ML-DFT-r2SCAN gives monoclinic Cs4 Mo4 O16 Th1 (P2/c, #13) a conduction-band effective mass of 10 m_e.
ML-r2SCAN+rVV10 predicts that Cr9H9Br2N3O3S (P-1) has a conduction-band effective mass of 6 m_e.
ML-r2SCAN, without spin-orbit coupling, over all directions gives Na3GeSe3 (P21/c) a conduction-band effective mass of 0.8 m_e.
ML-DFT-r2SCAN gives monoclinic F8 K2 Rb1 Si1 (C2/c, #15) a conduction-band effective mass of 17 m_e.
ML-r2SCAN+rVV10 gives monoclinic Br1 H1 (C2/c, #15) a conduction-band effective mass of 0.5 m_e.
ML-DFT-r2SCAN gives CaMgV2O7 (P-1) a conduction-band effective mass of 11 m_e.
ML-r2SCAN+rVV10 predicts that monoclinic Br4 Li1 Sc1 (P2/m, #10) has a conduction-band effective mass of 1.7 m_e.
ML-r2SCAN+rVV10 gives orthorhombic C₁₃H₁₄Cl₂ZnN₂ (Imm2, #44) a conduction-band effective mass of 6 m_e.
ML-r2SCAN+rVV10 predicts that tetragonal Ag1 Ga2 Li1 Te4 (I4̄, #82) has a conduction-band effective mass of 0.21 m_e.
ML-r2SCAN+rVV10 gives triclinic C₁₆H₁₃CuFN₂Ta (P1̄, #2) a conduction-band effective mass of 7 m_e.
ML-DFT-r2SCAN gives monoclinic Ag3 Ca2 Cl7 Co2 F6 (P2₁, #4) a conduction-band effective mass of 22 m_e.
ML-r2SCAN+rVV10 predicts that rhombohedral Na1 Po2 Sc1 (R3̄m, #166) has a conduction-band effective mass of 0.7 m_e.
ML-DFT-r2SCAN predicts that orthorhombic O14 Te3 Zn5 (Cmce, #64) has a conduction-band effective mass of 0.3 m_e.
ML-HSE06 with spin-orbit coupling where it matters, over all directions gives monoclinic Al2 Bi4 O9 (C2/m, #12) a conduction-band effective mass of 0.5 m_e.
ML-DFT-r2SCAN predicts that monoclinic Cs3 K1 O12 Pu2 Tl6 (Cc, #9) has a conduction-band effective mass of 7 m_e.
ML-r2SCAN+rVV10 gives triclinic H24 N10 O10 Pd1 Te12 (P1̄, #2) a conduction-band effective mass of 1.3 m_e.
ML-DFT-r2SCAN predicts that cubic Ca3 Ge6 O26 Sr9 Zr1 (Fm3̄m, #225) has a conduction-band effective mass of 0.4 m_e.
ML-r2SCAN+rVV10 predicts that triclinic Cl1 H1 I2 Rb4 (P1̄, #2) has a conduction-band effective mass of 0.7 m_e.
ML-DFT-r2SCAN gives monoclinic Ag3 B2 Lu3 Mo6 O27 (P2₁, #4) a conduction-band effective mass of 6 m_e.
ML-r2SCAN+U+rVV10 gives triclinic Ba6 Eu1 Gd2 O18 Pu2 W1 (P1̄, #2) a conduction-band effective mass of 15 m_e.
ML-r2SCAN+rVV10 predicts that tetragonal Ba1 Hf1 Li2 S4 (I4̄2m, #121) has a conduction-band effective mass of 0.8 m_e.
ML-r2SCAN+rVV10 predicts that monoclinic As10 F4 H6 O4 (P2₁/c, #14) has a conduction-band effective mass of 1.5 m_e.
ML-r2SCAN+rVV10 gives rhombohedral Cl6 In1 Na2 Np1 (R3, #146) a conduction-band effective mass of 29 m_e.
ML-HSE06 with spin-orbit coupling where it matters, over all directions predicts that NaZnInTe3 (Cm) has a conduction-band effective mass of 0.18 m_e.